Q: What does ML-DFT-r2SCAN give for trigonal BaSnRuO₆ (barium tin ruthenium oxide) (P-31c, trigonal)?
A: The effective mass (holes) is 4.9 m0.

Q: What does ML-DFT-r2SCAN give for monoclinic Cs₂RbKF₄ (cesium rubidium potassium fluoride) (P2/m, monoclinic)?
A: The effective mass (holes) is 3.3 m0.

Q: What does ML-DFT-r2SCAN give for orthorhombic SrY₅Nb₄Bi₇O₃₀ (Pma2, orthorhombic)?
A: The effective mass (holes) is 3.21 m0.

Q: What does ML-r²SCAN+rVV10 give for orthorhombic Cs₂HgBr₂Cl₂ (Cmce, orthorhombic)?
A: The effective mass (holes) is 1.99 m0.

Task: estimate the ML-r²SCAN+rVV10 result for tetragonal Ba₉Mg₆Al₅Sb₁₅ (barium magnesium aluminum antimonide) (I4/mmm, tetragonal).
Answer: effective mass (holes) 0.67 m0

Task: estimate the ML-r²SCAN+rVV10 result for monoclinic C₈H₁₆HgN₆S₂ (C2/c, monoclinic).
Answer: effective mass (holes) 5.5 m0

Task: estimate the ML-DFT-r2SCAN result for orthorhombic CsNaFeS₂ (cesium sodium iron sulfide) (Cmme, orthorhombic).
Answer: effective mass (holes) 10.9 m0

Q: What does ML-r²SCAN+rVV10 give for struvite-type RbMgPO₄·6H₂O?
A: The effective mass (holes) is 19.3 m0.